Surrogate-model predictions

{"compound": "Pnma Sn2S3(001) on P21/c XeF3(10-1)", "method": "ML-r²SCAN+rVV10", "W_sep [J m⁻²]": 0.2}
{"compound": "BaAg5 (0001)/ZrH2 (101) interface", "method": "ML-r²SCAN+rVV10", "W_sep [J m⁻²]": 1.8}
{"compound": "CuSe2 (010)/ScNbO4 (110) interface", "method": "ML-r²SCAN+rVV10", "remark": "this method failed a lab check: work of separation", "W_sep [J m⁻²]": 0.5}
{"compound": "CaZnF4 (001)/CaMnO3 (010) interface", "method": "ML-r²SCAN+rVV10", "W_sep [J m⁻²]": 1.66}